Approximate values from a learned model for real and hypothetical materials (not simulated directly).

With ML-r2SCAN+rVV10, we obtain for the (001) Cs13Na2Tb2In6Cl39 surface (#18) (from the bulk band edges) (remark: 4f levels left out) an ionisation energy of 6.67 eV. Calculations on the (010) surface of Bi(TeO3)I (P21/c) (from the bulk band edges) with ML-r2SCAN yield an ionisation energy of 6.46 eV. Calculations on the (110) NaV3O7 surface (#62) (from the bulk band edges) with ML-r2SCAN+U yield an ionisation energy of 6.10 eV. Calculations on the (101) surface of Sr3Al4O9 (P-1) (from the bulk band edges) with ML-r2SCAN yield an ionisation energy of 5.89 eV. Calculations on the (010) C10H14N4O2 surface (#9) (from the bulk band edges) with ML-HSE06 yield an ionisation energy of 6.15 eV. With ML-r2SCAN+rVV10, we obtain for the (10-17) K2Mg21Zn14Cd9As30 surface (#146) (from the bulk band edges) an ionisation energy of 4.42 eV. Calculations on the (021) Al6InGaSb8 surface (#12) (from the bulk band edges) with ML-r2SCAN+rVV10 yield an ionisation energy of 4.84 eV. Calculations on the (100) surface of SbMnO(AsO4) (P-1) (from the bulk band edges) with ML-HSE06 yield an ionisation energy of 6.10 eV. With ML-r2SCAN, we obtain for the (001) MgCr2O(PO4)2 surface (#62) (from the bulk band edges) an ionisation energy of 6.41 eV. With ML-HSE06, we obtain for the (111) MgZn2Si2O7 surface (#63) (from the bulk band edges) an ionisation energy of 7.86 eV. With ML-r2SCAN, we obtain for the (110) CuNbO3 surface (#12) (from the bulk band edges) an ionisation energy of 6.26 eV. Calculations on the (201) surface of Y2O3 (Pnma) (from the bulk band edges) with ML-HSE06 yield an ionisation energy of 6.49 eV.